Machine-learning estimates, not calculations

HfZrO4 in Pc, La on Hf's site next to W on Zr's site, an ordered alloy
functional: ML-predicted HSE06
remark: shallow levels aren't counted
ε(-3/-4) referenced to the valence band edge: 5.16 eV